Compound	Space group	Method	Surface energy [J/m²]
Sr4Ti4CN7(0 0 1) surface	P-42m	ML-r²SCAN	0.72
Mg2Al2CoS6(1 1 2) surface	Pnma	ML-GGA-PBEsol	0.62